Output of a DFT surrogate for real and hypothetical materials:

| crystal | space group | case | theory | remark | result |
|---|---|---|---|---|---|
| Y₆BeI₁₂ | R-3, rhombohedral | - | ML-HSE | - | estimated VBM–CBM gap 0.75 eV |
| Mg₂Ga₉Sn | P4/mmm, tetragonal | - | ML-r²SCAN | - | Drude plasma frequency 8.61 eV |
| Li₃Rh₇ | P6/mmm, hexagonal | - | ML-r²SCAN | - | Drude plasma frequency 5.61 eV |
| Cs₅AgP₂ | I-42m, tetragonal | - | ML-r²SCAN | - | estimated VBM–CBM gap 0.81 eV |
| AlN(10-10) [P6₃mc] with a Co₂B(101) [I4/mcm] overlayer, lattice match 4 | - | - | ML-r²SCAN+rVV10 | this method failed a lab check | work of interfacial separation 2.56 J m-2 |
| Al5As3O3 | Pmc21 | (010) surface | ML-r²SCAN+rVV10 | - | surface formation energy 0.84 J m-2 |
| Pb₃Bi₂Se₆ | R-3m, rhombohedral | temperature: 300 | ML-r²SCAN+rVV10 | - | average LTC at 300 K excluding isotope scattering, from r2SCAN Boltzmann transport calculations 1.04 W m-1 K-1 |
| junction between In₀.₈₁₂₅Al₀.₁₈₇₅As₀.₆₂₅P₀.₃₇₅ and ZnS₁₋ₓTeₓ (x = 0.6875) (substrate: Zn₀.₂₅Cd₀.₇₅Se(001)) | - | - | ML-HSE06 + spin-orbit coupling | this method failed a lab check | valence band offset Ev(In₀.₈₁₂₅Al₀.₁₈₇₅As₀.₆₂₅P₀.₃₇₅) − Ev(ZnS₀.₃₁₂₅Te₀.₆₈₇₅) -0.01 eV |
| Cs₃Na₆V₄Te₂S₁₂ | P1, triclinic | at 300 K | ML-r²SCAN | - | isotopically pure lattice thermal conductivity 0.40 W m-1 K-1 |
| Zr₃Fe₈Sn₂SbMo₄ | Pmma, orthorhombic | - | ML-r²SCAN | - | formation energy from the elements -0.09 eV/atom |
| largely disordered La₃Tc/a-ZrO₂ | - | - | ML-r²SCAN | a learned potential made the glass | unrelaxed work of adhesion 4.14 J m-2 |
| MgBeSiO₄ | Pnma, orthorhombic | temperature: 300 | ML-r²SCAN | - | average LTC at 300 K excluding isotope scattering, from r2SCAN Boltzmann transport calculations 22.5 W m-1 K-1 |
| amorphous Si56Ge18Al16Zr10 oxide | - | - | ML-r²SCAN | a learned potential made the glass | ε(0) 5.43 |
| Zn₄CuPH₂O₉ | P-4m2, tetragonal | - | ML-r²SCAN | - | high-frequency dielectric constant 3.69 |
| BaAl2HfO6 | C2/c | neutral Al vacancy, Al-rich | ML-r²SCAN | - | E_f 12.05 eV |
| junction between NaSbO₃ and CaSnₓGe₁₋ₓO₃ (x = 0.5) (substrate: Ba₀.₅Ca₀.₅Hf₀.₅Ti₀.₅O₃(001)) | - | - | an ML model of a dielectric-dependent hybrid + spin-orbit coupling | this method failed a lab check | valence band offset Ev(NaSbO₃) − Ev(CaSn₀.₅Ge₀.₅O₃) -0.11 eV |
| Ru7PuO16 | Immm | neutral O vacancy, O-rich | ML-r²SCAN | - | E_f 3.62 eV |
| glassy SiO₂–P₂O₅–TiO₂ (90.4 mol% SiO₂, 6.4 mol% P₂O₅, 3.2 mol% TiO₂) | - | - | ML-r²SCAN+rVV10 | a learned potential made the glass | mass per unit volume 2.26 g cm⁻³ |
| SiO₂/HfO₂ (amorphous, oxide dipole layer with Ti/Nb = 75/25) | - | - | ML-r²SCAN | a learned potential made the glass; this method failed a lab check; the HfO2 is largely crystalline | Vt shift -0.121 V |
| LaCo₂As₃ | P6₃/mmc, hexagonal | - | ML-HSE | - | estimated VBM–CBM gap 0.00 eV |
| CuGa₃P₂O₂ | P-1, triclinic | - | ML-r²SCAN | - | modulus of rigidity 37.9 GPa |
| Sc₂CBr₂ | P-3m1, trigonal | temperature: 300 | ML-r²SCAN+rVV10 | - | average LTC at 300 K excluding isotope scattering, from r2SCAN Boltzmann transport calculations 9.6 W m-1 K-1 |
| Sn₃RhZn₂ | P4/mmm, tetragonal | - | ML-r²SCAN | - | Drude plasma frequency 6.02 eV |
| KScPo2 | R-3m | - | ML-r²SCAN | - | average LTC at 300 K excluding isotope scattering, from r2SCAN Boltzmann transport calculations 2.39 W m-1 K-1 |
| Rb₂SrV₄O₁₂ | P4/nbm, tetragonal | - | ML-r²SCAN | - | K0 39.3 GPa |
| Co13Si3Ni6Ir18Rh6 | C2221 | - | ML-r²SCAN | - | modulus of rigidity 131 GPa |
| Zr₄Pb₂S | C2/m, monoclinic | - | ML-r²SCAN | - | modulus of rigidity 46.5 GPa |
| NdBiOS₂ | P4/nmm, tetragonal | - | ML-r²SCAN | - | effective mass of a hole (m*h) 0.255 mₑ |
| glassy Ga₁₄Ge₃₀Se₁₃S₄₃ (at.%) | - | - | ML-HSE | a learned potential made the glass | estimated band gap excluding tail states 2.41 eV |
| Sc6Mn7Cr2Mo2Rh7 | R-3m | - | ML-r²SCAN | - | K0 129 GPa |
| CaMg₁₄Zr | P4/mmm, tetragonal | - | ML-r²SCAN | - | estimated VBM–CBM gap 0.00 eV |
| Ca₄Cd₇In₁₄Se₁₇S₁₅ | P1, triclinic | substitutional lithium on the cadmium site | ML-r²SCAN+rVV10 with HSE06 band edges | further charges may be stable | acceptor level (0/-) above Ev 0.59 eV |